monolayer WS2 on HfN(100) | ML-r2SCAN+rVV10 | unrelaxed work of separation: 1.25 J/m²
Ge0.1875Si0.8125/Ge0.375Si0.625 heterojunction on a (001) GaSb substrate | ML-HSE06 + spin-orbit coupling (remark: this method failed a lab check) | electron barrier from the first layer into the second: 0.11 eV
Tc2PbRb2O7 (space group R-3m) | ML-hybrid DFT (HSE06) | predicted band gap: 2.78 eV
monolayer Bi2Te3 on TaSe2 | ML-r2SCAN+rVV10 with HSE06 band edges (remark: this method failed a lab check) | electron barrier: 0.32 eV
NiAl(110) on ZrSiO4(100) (zircon structure) | ML-r2SCAN+rVV10 with HSE06 band edges | electron barrier: 1.85 eV
Pnma SnSe(100) on Fm-3m HfO2(111) | ML-r2SCAN+rVV10 with HSE06 band edges | valence offset (film less substrate): 3.28 eV
Al (100)/1L MoSSe (S side down) junction | ML-r2SCAN+rVV10 | unrelaxed work of separation: 0.49 J/m²
Bi2Au3Cs3 (space group C2/c), evaluated at temperature T = 300 K | ML-DFT (r2SCAN) | isotopically pure lattice thermal conductivity: 0.240 W/(m K)
ZnPt2MgGe4N8 (space group Pc) | ML-HSE06+D3 | predicted band gap: 1.46 eV
amorphous Hf0.73Zr0.18Ge0.09O2 | ML-DFT (r2SCAN) (remark: a learned potential made the glass) | static dielectric constant: 18.9
Mg2RaSe4 (001) (space group P21/m) | ML-r2SCAN+rVV10 | surface energy: 0.51 J/m2
MoAl5/Ge (110) interface | ML-r2SCAN with HSE06 band edges (remark: this method failed a lab check) | electron barrier: 0.54 eV